A fitted model's guesses for materials that may not exist:

Crystal & Symmetry & Functional & Result \\
\hline
LaRh6Ge3Sb & P-6m2, hexagonal & ML-r2SCAN meta-GGA & interband contribution to ε_2 at 0.5 eV 37.8 \\
Ba2HTeO6 & P1 & ML-r2SCAN+U & density of states effective mass of holes 7.3 m₀ \\